Estimates for ideal, clean interfaces

At the ML-predicted r2SCAN+rVV10 level, an YB4(100) [P4/mbm]/GaAs(111)B [F-43m] stack (remark: this method failed a lab check: work of separation) shows a work of separation per unit area of 2.38 J m⁻².

At the ML-predicted r2SCAN+rVV10 level, an YbPd(110) [Pm-3m]/W2C(111) [Pbcn] stack shows a work of separation per unit area of 2.88 J m⁻².

According to ML-predicted r2SCAN+rVV10, R-3m GeSb2Te4(0001) on P42/nmc HfO2(100) has a work of separation per unit area of 0.45 J m⁻².

At the ML-predicted r2SCAN+rVV10 level, a SrO(100) [Fm-3m]/BaSe3(001) [P-421m] stack shows a work of separation per unit area of 0.41 J m⁻².

At the ML-predicted r2SCAN+rVV10 level, a ScNi2(100) [Fd-3m]/SnO2(100) [P42/mnm] stack (remark: this method failed a lab check: work of separation) shows a work of separation per unit area of 3.91 J m⁻².

According to ML-predicted r2SCAN+rVV10, a MoS2(0001) [P63/mmc]/SrTiN2(001) [P4/nmm] stack has a work of separation per unit area of 0.65 J m⁻².

At the ML-predicted r2SCAN+rVV10 level, a NiSi(001) [Pnma]/As(0001) [R-3m] stack shows a work of separation per unit area of 1.38 J m⁻².

According to ML-predicted r2SCAN+rVV10, a Sr2ZnN2(110) [I4/mmm]/CsO(011) [Immm] stack has a work of separation per unit area of 0.27 J m⁻².

At the ML-predicted r2SCAN+rVV10 level, I4/mmm In(110) on Pnma SrCaSn(100) (remark: this method failed a lab check: work of separation) shows a work of separation per unit area of 1.34 J m⁻².

According to ML-predicted r2SCAN+rVV10, a NbC(100) [Fm-3m]/AgGaS2(110) [I-42d] stack (remark: this method failed a lab check: work of separation) has a work of separation per unit area of 0.87 J m⁻².

At the ML-predicted r2SCAN+rVV10 level, a K(111) [Im-3m]/Ti2GaN(0001) [P63/mmc] stack shows a work of separation per unit area of 1.13 J m⁻².

At the ML-predicted r2SCAN+rVV10 level, a PrMg(111) [Pm-3m]/Ti8C5(0001) [R-3m] stack shows a work of separation per unit area of 2.8 J m⁻².

At the ML-predicted r2SCAN+rVV10 level, a Co2MnGe(110) [Fm-3m]/ScSe(100) [Fm-3m] stack shows a work of separation per unit area of 2.1 J m⁻².

According to ML-predicted r2SCAN+rVV10, a Ru(0001) [P63/mmc]/CuAl2(211) [I4/mcm] stack has a work of separation per unit area of 4.58 J m⁻².

According to ML-predicted r2SCAN+rVV10, a VTc(111) [Pm-3m]/NbN(100) [Fm-3m] stack has a work of separation per unit area of 3.19 J m⁻².

According to ML-predicted r2SCAN+rVV10, a VH2(110) [Fm-3m]/Ni3Ge(100) [Pm-3m] stack has a work of separation per unit area of 3.96 J m⁻².

According to ML-predicted r2SCAN+rVV10, a ScTe(10-11) [P63/mmc]/TiIr3(100) [Pm-3m] stack has a work of separation per unit area of 3.95 J m⁻².

According to ML-predicted r2SCAN+rVV10, a Ti3Se4(10-10) [P63/m]/PtSe2(0001) [P-3m1] stack has a work of separation per unit area of 0.93 J m⁻².

At the ML-predicted r2SCAN+rVV10 level, a BeO(11-20) [P63mc]/LuNbO4(110) [C2/c] stack shows a work of separation per unit area of 1.07 J m⁻².

According to ML-predicted r2SCAN+rVV10, Y(0001) on CaF2(111) (fluorite structure) (remark: this method failed a lab check: a work of adhesion's change between two substrates) has an interface separation energy of 0.72 J m⁻².

According to ML-predicted r2SCAN+rVV10, a Li2Te(111) [Fm-3m]/Cu2CdSnS4(001) [I-42m] stack has a work of separation per unit area of 0.45 J m⁻².

At the ML-predicted r2SCAN+rVV10 level, a TaRu(101) [P4/mmm]/KI(110) [Fm-3m] stack (remark: this method failed a lab check: work of separation) shows a work of separation per unit area of 0.61 J m⁻².

According to ML-predicted r2SCAN+rVV10, a TiAl3(001) [I4/mmm]/Lu(10-10) [P63/mmc] stack has a work of separation per unit area of 3.14 J m⁻².

At the ML-predicted r2SCAN+rVV10 level, a KH(100) [Fm-3m]/InP(100) [F-43m] stack shows a work of separation per unit area of 0.98 J m⁻².

At the ML-predicted r2SCAN+rVV10 level, Fddd TiSi2(010) on P-3m1 La2O2S(0001) (remark: this method failed a lab check: work of separation) shows a work of separation per unit area of 1.15 J m⁻².

According to ML-predicted r2SCAN+rVV10, a SmRh(111) [Pm-3m]/TaO2(100) [P42/mnm] stack has a work of separation per unit area of 2.2 J m⁻².

According to ML-predicted r2SCAN+rVV10, a Li(110) [Im-3m]/YAg(100) [Pm-3m] stack has a work of separation per unit area of 1.59 J m⁻².

At the ML-predicted r2SCAN+rVV10 level, P63/mmc V2AlC(0001) on P-43m Cu3VS4(110) (remark: this method failed a lab check: work of separation) shows a work of separation per unit area of 2.83 J m⁻².

At the ML-predicted r2SCAN+rVV10 level, a Th(100) [Fm-3m]/TiNiSn(100) [F-43m] stack (remark: this method failed a lab check: work of separation) shows a work of separation per unit area of 2.61 J m⁻².

According to ML-predicted r2SCAN+rVV10, a TbMg(110) [Pm-3m]/NbAu2(10-10) [P6/mmm] stack has a work of separation per unit area of 3.2 J m⁻².

According to ML-predicted r2SCAN+rVV10, C2/m Nb6C5(110) on P-3m1 Ge2Sb2Te5(0001) (remark: this method failed a lab check: work of separation) has a work of separation per unit area of 1.92 J m⁻².

At the ML-predicted r2SCAN+rVV10 level, Fm-3m NbN(100) on R-3m RbHoS2(10-11) (remark: this method failed a lab check: work of separation) shows a work of separation per unit area of 0.66 J m⁻².